Formula & Symmetry & Method & Debye temperature of the mean phonon frequency [K] \\
\hline
MgInAlS4 & I-4 & ML-DFT (r2SCAN) & 467 \\
Chevrel-phase Mo$_6$LaSe$_8$ & - & ML-DFT (r2SCAN) & 335 \\